These calculated values have been blurred a little, so none is exact

[approximate HSE06] monoclinic HfO2, Ti_Hf-Y_Hf pair: binding energy associated with Ti_Hf(0) + Y_Hf(-1) → Ti_Hf–Y_Hf(-1) = 0.32 eV
[approximate HSE06 hybrid DFT] 4H-silicon carbide, complex formed by a beryllium dopant on a silicon site and a vanadium dopant on a silicon site: binding energy E_b for Be_Si^2- + vanadium_Si^0 -> (Be_Si-vanadium_Si)^2- (energy released on pairing) = 0.57 eV
[approximate HSE06] bixbyite In2O3 (Ia-3), nearest-neighbor pair of Si in place of one In atom and an Al_In substitution: stabilization energy of the pair in Al_In(+1) + Si_In(+1) → Al_In–Si_In(+2) = 0.44 eV
[approximate HSE06] Si-I, B_Si-N_Si complex: binding energy of the -1 complex = 0.06 eV
[approximate HSE06] α-quartz SiO2 (P3221), interstitial F with Al on the Si sublattice as its nearest neighbour (remark: Al_Si–F_i(0) can rearrange into a lower defect; Al_Si–F_i can rearrange into a lower defect; F_i can rearrange into a lower defect): charge-neutral pair binding energy = 0.9 eV
[approximate HSE06] wurtzite GaN (P63mc), C on N's site next to interstitial Ga: binding energy (positive if they attract) (Fermi level at mid-gap) = 2.26 eV
[approximate HSE06] wurtzite AlN, Y-on-Al substitution and substitutional Y on the Al site on neighbouring sites: pair binding energy (Y_Al(0) + Y_Al(+1) → Y_Al–Y_Al(+1)) = 0.03 eV